Surrogate-model predictions (not first-principles results):

With ML-r²SCAN, we obtain for RhScSi (P-62m, no. 189) an ε″ (interband, 5 eV) of 8.6.

With ML-r²SCAN, we obtain for Rh2FeMg2 (C2/m, no. 12) a net magnetization of 0.253 T.

With ML-r²SCAN, we obtain for O4AlGa5 (P-62m, no. 189) a bare Drude plasma energy of 4.38 eV.

With ML-r²SCAN, we obtain for In5Nb2Sc2Mg15Ba2 (Pm, no. 6) a DOS at the Fermi level of 0.477 per eV per atom.

With ML-rev-vdW-DF2, we obtain for In2PdSe4 (R-3m, no. 166) a mass density of 6.12 g/cm3.

With ML-r2SCAN+U, we obtain for La8V3CrPd2O24 (P-1) a net spin moment of 0.005 μ_B/atom.

With ML-r²SCAN, we obtain for Y2AcK3Te2O12 (Cm, no. 8) a m_e* along c of 0.60 m_e.

Calculations on Ca2VO9S2 (C2/c, no. 15) with ML-r2SCAN+U yield a longitudinal speed of sound of 6.16 km/s.

With ML-HSE06, we obtain for Rb3Li8Nd3Be2As8 (P-3m1) (remark: 4f levels left out) an estimated smallest direct gap of 1.39 eV.

Calculations on TaRhBa2O6 (P6_3/mmc, no. 194) with ML-r²SCAN yield a stiffness coefficient c11 of 267 GPa.

Calculations on BiPd8Ba2 (Amm2, no. 38) with ML-r²SCAN yield a ρλ product along the least favorable axis of 36.7 ×10⁻¹⁶ Ω m².

With ML-r2SCAN+rVV10 shifted to the HSE06 gap, we obtain for TeN3Br3 (P-1, no. 2) a constringence of 8.2.

With ML-r²SCAN, we obtain for Ga2InAu6 (P-6m2, no. 187) an ε″ (interband, 5 eV) of 4.56.

With ML-r2SCAN+rVV10, we obtain for ZnMgSr (P4/nmm, no. 129) a percentage of solar radiation absorbed by an opaque slab of 28.9 %.

With ML-r²SCAN, we obtain for Ba12Ga3Ag16Pt (I-43m) a T_vis of a 10 nm film of 37.6 %.

Calculations on MoPt2La2 (P4/mbm, no. 127) with ML-r²SCAN yield a longitudinal speed of sound of 3.62 km/s.

Calculations on P4_2/mnm RuO2(110) covered by Cmcm ZrTe5(010) with ML-r2SCAN+rVV10 yield a work function of the film minus that of the substrate of -1.04 eV.

Calculations on Ba3Sc3PbSeBr15 (I41/amd) with ML-r2SCAN+rVV10 shifted to the HSE06 gap yield a linear absorption coefficient (direct transitions, 589 nm) of 0.0 per μm.

Calculations on the CoSi/α-Ga2O3(0001) interface with ML-r2SCAN with HSE06 band edges (remark: this method failed a lab check) yield a hole Schottky barrier of 4.21 eV.

Calculations on Ir2VTaCa (C2/m, no. 12) with ML-r²SCAN yield an optical reflectivity R at 650 nm of 47.5 %.

With ML-r²SCAN, we obtain for MnPdRuNb (F-43m, no. 216) a θ_CW of 207 K.

Calculations on a P vacancy in HoPO4 (I4_1/amd, no. 141) with ML-r2SCAN with HSE06 band edges (remark: further charges may be stable; 4f levels left out) yield a (0/-1) level's depth below the conduction band minimum of 4.70 eV.

Calculations on La6PtGa2 (P-62m) with ML-r²SCAN yield a maximum plasma energy ħω_p of 2.46 eV.

Calculations on Rh9W2Sn (Immm, no. 71) with ML-r²SCAN yield an estimated band gap including spin-orbit coupling of 0.00 eV.

Calculations on Al5GeO2N5 (P63mc) with ML-r²SCAN yield an average sound speed v_avg of 6.14 km/s.

Calculations on a-Si0.75Ge0.19Al0.06OxNy (N/(N+O) = 0.19) with ML-r2SCAN+rVV10 (remark: a learned potential made the glass) yield an average bond length d_avg of 1.687 Å.

With ML-r2SCAN+rVV10 and r2SCAN, we obtain for Zn5As3F (I4/mcm) a hole polaron binding energy of 17.3 meV.

Calculations on Ia-3d Y3Al5O12(100) covered by R-3m GeSb2Te4(0001), coincidence cell 2 with ML-r2SCAN+rVV10 yield an interfacial dipole shift of 0.25 eV.

With ML-r2SCAN+rVV10, we obtain for BaAl2Br8 (P2/c) an average sound speed v_avg of 1.32 km/s.

Calculations on Al2Ni4In3 (P4/mmm, no. 123) with ML-r²SCAN yield a lowest plasmon frequency of 14.1 eV.

Calculations on HgMg3Te4 (P-43m, no. 215) with ML-r2SCAN+rVV10 yield a cohesive energy E_c including the spin-orbit interaction of 2.70 eV/atom.

Calculations on Bi3RbO4Cl2 (Amm2, no. 38) with ML-r2SCAN shifted to the HSE06 gap + SOC yield a threshold energy for direct absorption of 10 per micrometer of 3.93 eV.